Calculated results with some random noise added

{"formula": "c-Si", "case": "Sn on Si's site next to interstitial Co", "xc": "approximate HSE06", "charge-neutral pair binding energy [eV]": 0.13}
{"formula": "wurtzite GaN", "sg": "P63mc", "case": "nearest-neighbour pair of the V_Ga defect and the Si_Ga substitutional defect", "xc": "approximate HSE06", "fixed-charge binding energy for Si_Ga(+1) + v_Ga(-2) → Si_Ga–v_Ga(-1) [eV]": 1.4}